{"formula": "Zn4NiPb", "sg": "P4/nbm, tetragonal", "xc": "ML-r²SCAN", "estimated band gap [eV]": 0.00}
{"formula": "As11Ge18In18Te53 glass", "xc": "ML-r2SCAN with HSE06's shift", "remark": "a learned potential made the glass; this method failed a lab check", "estimated Tauc gap [eV]": 0.62}
{"formula": "CrNi2Rh3", "sg": "Pnnm, orthorhombic", "xc": "ML-r²SCAN", "bulk modulus [GPa]": 217}
{"formula": "Ca2HfTiTl2", "sg": "Fddd, orthorhombic", "case": "thallium vacancy hopping, path: the easiest", "xc": "ML-r2SCAN on a learned potential's paths", "migration barrier [eV]": 1.33}
{"formula": "CsBiO2", "sg": "P-31c, trigonal", "xc": "ML-r²SCAN", "mean electron mass [m_e]": 0.83}
{"formula": "Li4(OH)3Cl", "sg": "P21/m, monoclinic", "case": "(10-1) face", "xc": "ML-r²SCAN", "surface energy [J/m2]": 0.27}
{"formula": "Mg3Se2", "sg": "R32", "case": "Mg and Se on each other's sites, charge: 0", "xc": "ML-r²SCAN", "energy to exchange two nearby atoms [eV]": 4.66}
{"formula": "R-3m KHoS2(0001) on P-4m2 Ga2AsP(100) [zincblende (110)]", "xc": "ML-r2SCAN+rVV10 with HSE06 band edges", "remark": "4f levels left out", "valence offset (film less substrate) [eV]": 0.95}
{"formula": "CsRb2Ag3Bi2", "sg": "R-3m, rhombohedral", "case": "point defect Cs_Rb", "xc": "ML-r2SCAN with HSE06 band edges", "remark": "further charges may be stable", "transition level above valence band (0/-1) [eV]": 1.80}
{"formula": "Mo9O23Br8", "sg": "Cm, monoclinic", "case": "(111) face", "xc": "ML-r2SCAN+U+rVV10", "surface energy [J/m2]": 0.25}
{"formula": "Ti3FeSb2Au", "sg": "Pm", "xc": "ML-r²SCAN", "estimated band gap [eV]": 0.00}
{"formula": "Ba2Na2Mg3SnS2O13", "sg": "C2, monoclinic", "xc": "ML-HSE", "estimated band gap [eV]": 4.44}